# Machine-learning estimates for possibly hypothetical materials (not first-principles results)

According to ML-HSE06 + SOC, a Ga0.5625In0.4375As/Al0.8125Ga0.1875As0.125P0.875 heterostructure, (001) orientation, at the in-plane lattice constant of GaAs (remark: this method failed a lab check) has an Ec(Al0.8125Ga0.1875As0.125P0.875) - Ec(In0.4375Ga0.5625As) of 0.16 eV.